# Neural-network predictions for possibly hypothetical materials (not simulated directly)

Q: What does ML-r²SCAN shifted to the HSE06 gap give for Li8YNb7Se21O2 (No. 2)?
A: The optical birefringence at 589 nm is 0.7.

Q: What does ML-r²SCAN+rVV10 shifted to the HSE06 gap give for Ga5PH44C23 (No. 43)?
A: The optical birefringence at 589 nm is 0.05.

Q: What does ML-r²SCAN+rVV10 shifted to the HSE06 gap give for Tl3NbTe2Se2 (No. 35)?
A: The optical birefringence at 589 nm is 0.15.

Q: What does ML-r²SCAN+rVV10 shifted to the HSE06 gap give for Rb2AgNbSe4 (No. 70)?
A: The optical birefringence at 589 nm is 0.19.

Q: What does ML-r²SCAN+rVV10 shifted to the HSE06 gap give for Ag2HgIr3Pt3Br24Cl (No. 4)?
A: The optical birefringence at 589 nm is 0.3.

Q: What does ML-r²SCAN+U shifted to the HSE06 gap give for Sr5Pt3O12Cu (No. 55)?
A: The optical birefringence at 589 nm is 0.20.

Q: What does ML-r²SCAN shifted to the HSE06 gap give for Li10O4S (No. 166)?
A: The optical birefringence at 589 nm is 0.009.

Q: What does ML-r²SCAN+rVV10 shifted to the HSE06 gap give for SrLi2SiSe4 (No. 23)?
A: The optical birefringence at 589 nm is 0.04.

Task: estimate the ML-r²SCAN shifted to the HSE06 gap result for Cs2NaAmSbO7 (No. 31).
Answer: optical birefringence at 589 nm 0.20

Q: What does ML-r²SCAN+rVV10 shifted to the HSE06 gap give for W3C15As2O15 (No. 42)?
A: The optical birefringence at 589 nm is 0.17.

Q: What does ML-r²SCAN shifted to the HSE06 gap give for LiSrAlH6 (No. 143)?
A: The optical birefringence at 589 nm is 0.024.

Q: What does ML-r²SCAN+U shifted to the HSE06 gap give for La2CuPbO6 (No. 148)?
A: The optical birefringence at 589 nm is 0.22.

Task: estimate the ML-r²SCAN shifted to the HSE06 gap result for Na4NiP2S8 (No. 2).
Answer: optical birefringence at 589 nm 0.21

Q: What does ML-r²SCAN+rVV10 shifted to the HSE06 gap give for TlGdSiO4 (No. 4)?
A: The optical birefringence at 589 nm is 0.03.

Task: estimate the ML-r²SCAN+rVV10 shifted to the HSE06 gap result for SrSe3 (No. 113).
Answer: optical birefringence at 589 nm 0.21

Task: estimate the ML-r²SCAN shifted to the HSE06 gap result for Na4Li4AlInRh6O16 (P21/c).
Answer: optical birefringence at 589 nm 0.22

Q: What does ML-r²SCAN+rVV10 shifted to the HSE06 gap give for ReOsBr2Cl4F2 (No. 4)?
A: The optical birefringence at 589 nm is 0.5.

Q: What does ML-r²SCAN shifted to the HSE06 gap give for FeBe2F8 (No. 12)?
A: The optical birefringence at 589 nm is 0.3.

Q: What does ML-r²SCAN+rVV10 shifted to the HSE06 gap give for Rb6InGaSb4 (No. 11)?
A: The optical birefringence at 589 nm is 1.0.

Task: estimate the ML-r²SCAN shifted to the HSE06 gap result for CdYF5 (No. 19).
Answer: optical birefringence at 589 nm 0.008

Task: estimate the ML-r²SCAN+rVV10 shifted to the HSE06 gap result for Ag4P21I (No. 63).
Answer: optical birefringence at 589 nm 0.3

Task: estimate the ML-r²SCAN shifted to the HSE06 gap result for Sm4O4Te3 (No. 38).
Answer: optical birefringence at 589 nm 2.3

Task: estimate the ML-r²SCAN shifted to the HSE06 gap result for Li2MgGaClO5 (No. 2).
Answer: optical birefringence at 589 nm 0.12

Task: estimate the ML-r²SCAN+U shifted to the HSE06 gap result for CuBe2CoO4 (No. 166).
Answer: optical birefringence at 589 nm 0.18

Q: What does ML-r²SCAN shifted to the HSE06 gap give for Sr3Ca11Fe3N13 (P63/m)?
A: The optical birefringence at 589 nm is 0.5.

Task: estimate the ML-r²SCAN+U shifted to the HSE06 gap result for K4NiSeO6 (No. 5).
Answer: optical birefringence at 589 nm 0.06

Q: What does ML-r²SCAN+rVV10 shifted to the HSE06 gap give for C3H9AlBr2OSi (No. 14)?
A: The optical birefringence at 589 nm is 0.03.

Q: What does ML-r²SCAN+rVV10 shifted to the HSE06 gap give for BaSrAsF (P4/nmm)?
A: The optical birefringence at 589 nm is 0.3.

Task: estimate the ML-r²SCAN+rVV10 shifted to the HSE06 gap result for Ca4SbNSe (No. 63).
Answer: optical birefringence at 589 nm 0.14

Task: estimate the ML-r²SCAN shifted to the HSE06 gap result for Na4ZnSe3 (No. 9).
Answer: optical birefringence at 589 nm 0.04

Task: estimate the ML-r²SCAN shifted to the HSE06 gap result for RbBiNb4O12 (P21).
Answer: optical birefringence at 589 nm 0.06

Task: estimate the ML-r²SCAN shifted to the HSE06 gap result for Li3MgZrNb3W4O24 (No. 3).
Answer: optical birefringence at 589 nm 0.12